1. Ba3Ni2Ag3 (space group P-62m): ML-r2SCAN P-wave velocity VP 3.0 km/s